{"formula": "Pa3UGdN8", "sg": "No. 109", "xc": "ML-r2SCAN+rVV10", "shear modulus [GPa]": 82}
{"formula": "a-Hf15.7Zr10.2Sc9.1Al1.5O55.3N8.3", "xc": "ML-r2SCAN with HSE06's shift", "remark": "a learned potential made the glass; this method failed a lab check", "estimated Tauc gap [eV]": 4.03}
{"formula": "Bi3SbTe6", "sg": "No. 11", "xc": "ML-r2SCAN+rVV10", "static permittivity": 58.9}
{"formula": "AlV4C2", "sg": "No. 63", "xc": "ML-r2SCAN", "phonon-limited resistivity at 300 K [μΩ cm]": 44.3}
{"formula": "Sc18Si2PdO36", "sg": "No. 59", "case": "absolute temperature 300 K", "xc": "ML-r2SCAN", "isotopically pure lattice thermal conductivity [W/(m K)]": 5.5}
{"formula": "C12H21NO3S", "sg": "No. 4", "xc": "ML-r2SCAN", "static permittivity": 3.62}
{"formula": "NdNaSe2", "sg": "No. 166", "xc": "ML-r2SCAN", "electronic permittivity by r2SCAN": 5.62}
{"formula": "Re3MnLi9O14", "sg": "No. 146", "xc": "ML-HSE06", "estimated band gap [eV]": 2.12}
{"formula": "In0.125Al0.25Ga0.625Sb/Al0.8125Ga0.1875As0.125Sb0.875 on GaSb(110)", "xc": "ML-HSE06 + spin-orbit coupling", "remark": "this method failed a lab check", "electron barrier from the first layer into the second [eV]": 0.24}
{"formula": "OsAc3", "sg": "No. 12", "xc": "ML-r2SCAN", "shear modulus [GPa]": 14.0}
{"formula": "AgGa7Al7Ge", "sg": "No. 15", "xc": "ML-r2SCAN", "energy of formation [eV/atom]": 0.11}
{"formula": "NaPd2H2", "sg": "I4/mmm", "xc": "ML-r2SCAN", "mean linear thermal expansion at 300 K [ppm/K]": 19.6}
{"formula": "SnTi3O7", "sg": "No. 4", "case": "absolute temperature 300 K", "xc": "ML-r2SCAN+U", "isotopically pure lattice thermal conductivity [W/(m K)]": 2.63}
{"formula": "SnZrSe4", "sg": "No. 44", "case": "neutral Se vacancy defect (Vac_Se), Se-rich growth conditions", "xc": "ML-r2SCAN", "defect formation energy [eV]": 1.15}
{"formula": "Co3InZr4MgHf", "sg": "No. 166", "xc": "ML-HSE06", "estimated band gap [eV]": 0.00}
{"formula": "IrV5B4", "sg": "No. 83", "case": "(111) facet", "xc": "ML-r2SCAN", "work function [eV]": 4.63}
{"formula": "BeSiN2 (010)/SnO2 (100) heterojunction", "xc": "ML-r2SCAN+rVV10 with HSE06 band edges", "valence offset (film less substrate) [eV]": 1.02}
{"formula": "Pb3Co electrode on a-ZrO2, with 7 O/nm² at the interface", "xc": "ML-r2SCAN", "remark": "a learned potential made the glass", "unrelaxed work of separation [J/m²]": 2.30}
{"formula": "BiYO3/Sr0.5Pb0.5HfO3 heterojunction grown on BiSc0.25In0.75O3(001)", "xc": "an ML model of a dielectric-dependent hybrid + spin-orbit coupling", "remark": "this method failed a lab check", "electron barrier from the first layer into the second [eV]": 0.41}
{"formula": "SnCoRh2", "sg": "No. 12", "xc": "ML-r2SCAN", "estimated band gap [eV]": 0.00}
{"formula": "ZnNi", "sg": "No. 191", "case": "(10-10) facet", "xc": "ML-r2SCAN", "work function [eV]": 4.45}
{"formula": "TaSi", "sg": "No. 67", "xc": "ML-r2SCAN", "shear modulus [GPa]": 111}
{"formula": "PdBi2–monolayer ZrS3 interface", "xc": "ML-r2SCAN+rVV10", "unrelaxed work of separation [J/m²]": 0.36}
{"formula": "Ga2Pt2ScSn", "sg": "No. 164", "case": "Sn–Sc exchange defect, charge: 0", "xc": "ML-r2SCAN", "energy to exchange two nearby atoms [eV]": 1.10}